ordered Ge0.5Si0.5O2 (112) (Cmcm, no. 63) was studied in ML-GGA-PBEsol, where its IP equals 7.94 eV.

Within ML-r2SCAN+rVV10 with HSE06 band edges, a film of Rh (001) on scheelite-structured HfGeO4 (001) is found to have a φBn of 2.39 eV.

amorphous Ti0.05Si0.09C0.86 (ρ = 2.672 g/cm³) was studied in ML-r2SCAN+rVV10 (remark: a learned potential made the glass), where its Young modulus equals 337 GPa.

Within ML-r²SCAN, Cs3B6H12Se4Br (P63mc, no. 186) is found to have a ΔEf of -0.54 eV per atom.

Within ML-r2SCAN+rVV10, Rb6Li6Cd3P2N4 (P1, no. 1) is found to have a ΔEf of -0.35 eV per atom.

Within ML-r2SCAN+rVV10 with HSE06 band edges, cubic YP (100) deposited on tetragonal HgCdTe2 (100) [zincblende (110)] (remark: this method failed a lab check) is found to have a φBn of 0.00 eV.

a film of Mo (110) on bixbyite-structured Sc2O3 (110) was studied in ML-r2SCAN+rVV10 with HSE06 band edges, where its φBn equals 1.67 eV.

Within ML-HSE06 + spin-orbit coupling, the InAs0.1875P0.6875Sb0.125–In0.25Al0.25Ga0.5As0.4375Sb0.5625 heterointerface, pseudomorphic on In0.375Al0.625As(001) (remark: this method failed a lab check) is found to have a valence band discontinuity ΔEv (positive if higher in InAs0.1875P0.6875Sb0.125) of -0.44 eV.

Rb2Na2SnGeTe6 (130) (C2, no. 5) was studied in ML-r²SCAN, where its IP equals 4.63 eV.

Within ML-r2SCAN+U, CuCoTaO4F2 (Pna21, no. 33) is found to have a predicted band gap of 1.86 eV.

Within ML-r²SCAN, Sc3RhSi2 (Pnma, no. 62) is found to have a plasma energy ħω_p of 1.79 eV.

Within ML-HSE06 + spin-orbit coupling, the Al0.9375Ga0.0625As0.125Sb0.875–Ga0.625Al0.375Sb heterointerface, pseudomorphic on GaSb(001) (remark: this method failed a lab check) is found to have a conduction band discontinuity ΔEc (positive if higher in Al0.375Ga0.625Sb) of -0.08 eV.

Cd2BeSnTe4 (112) (I-42m, no. 121) was studied in ML-r2SCAN+rVV10, where its surface energy γ equals 0.33 J/m².

a ScNiGa2/GaN (000-1) stack was studied in ML-r2SCAN with HSE06 band edges (remark: this method failed a lab check), where its φBn equals 0.74 eV.

Within ML-RPBE, MnPd2 (110) (Immm, no. 71) is found to have an E_ads of CO (RPBE) of -1.15 eV.

amorphous Ge0.29Si0.42Te0.29 was studied in ML-r2SCAN with HSE06's shift (remark: a learned potential made the glass; this method failed a lab check), where its predicted optical band gap (Tauc) equals 0.69 eV.

Within ML-r²SCAN, B6TeO12 (R-3, no. 148) (temp. 300 K) is found to have a lattice contribution to thermal conductivity in the isotopically pure limit of 4.1 W m⁻¹ K⁻¹.

Rb2K2V2O7 (C2/m, no. 12) was studied in ML-r²SCAN, where its effective mass of electrons equals 6.1 m0.

Tm replacing Zn in ZnCl2·3H2O (P-1, no. 2) was studied in an ML model of the study of a defect (r2SCAN, against HSE06's band edges) (remark: further charges may be stable), where its E_f(defect) at EF = (EV + EC)/2 for the most favorable chemical potentials equals 1.86 eV.

Within ML-r2SCAN+U, Nd8Cr7IrO24 (P-1, no. 2) is found to have a shear modulus of 87 GPa.

Within ML-r²SCAN, Na7TiMnC7N9 (I-4c2) is found to have an ε_elec from r2SCAN of 3.08.

Within ML-HSE, Ba3P2O8 (R-3m) is found to have an optical dielectric constant of 3.00.

Within ML-r2SCAN+rVV10, ScCuAs2 (001) (P4/nmm, no. 129) is found to have a surface energy γ of 1.19 J/m².

Within ML-RPBE, TiAlSb (110) (I4/mmm, no. 139) is found to have an E_ads of OH (RPBE) of -1.21 eV.